Predictions of a model fitted to DFT for known or invented materials:

When the (1 1 0) UWIr4 surface [Cmmm, #65] is calculated with ML-r2SCAN, the work function Φ is 4.3 eV.
We ran ML-r2SCAN on the (10-10) surface of Hf3V24Fe3RhW9 [P31m] and found that its work function Φ is 4.1 eV.
We ran ML-r2SCAN on the (0 1 0) Be3FeGe2 surface [Cm, #8] and found that its work function Φ is 4.7 eV.
When the (1 0 3) CaMoC2 surface [Pnma, #62] is calculated with ML-r2SCAN, the work function Φ is 3.4 eV.
When the (120) surface of Zr2TiSi [P42/n] is calculated with ML-r2SCAN, the work function Φ is 3.6 eV.
We ran ML-r2SCAN on the (1 1 0) Ti3Y3Os2 surface [P4/mmm, #123] and found that its work function Φ is 3.5 eV.
When the (1 0 0) Ho3GaC3 surface [Pnma, #62] is calculated with ML-r²SCAN+D4, the work function Φ is 3.1 eV.
We ran ML-PBEsol on the (100) surface of Ag3GeTe4 [Pm-3m] and found that its work function Φ is 4.8 eV.
When the (3 1 0) BaMg2 surface [Fd-3m, #227] is calculated with ML-r2SCAN, the work function Φ is 2.7 eV.
When the (1 1 1) Ru2Te surface [Fm-3m, #225] is calculated with ML-r2SCAN, the work function Φ is 4.4 eV.
We ran ML-r2SCAN on the (10-13) AgAu2Ga6 surface [P-3m1, #164] and found that its work function Φ is 4.4 eV.
We ran ML-r2SCAN on the (1 0 0) BaPd4Cr2 surface [P42/mnm, #136] and found that its work function Φ is 2.6 eV.
When the (1 1 4) Pd5Cu2Sn surface [I4/mmm, #139] is calculated with ML-r2SCAN, the work function Φ is 4.8 eV.
When the (0001) Ca2Co3In surface [R-3m, #166] is calculated with ML-r2SCAN, the work function Φ is 2.8 eV.
When the (0 2 1) YPt surface [Cmcm, #63] is calculated with ML-r2SCAN, the work function Φ is 3.2 eV.
When the (10-2) surface of NiIrGe2 [P21/m] is calculated with ML-r²SCAN+rVV10, the work function Φ is 4.8 eV.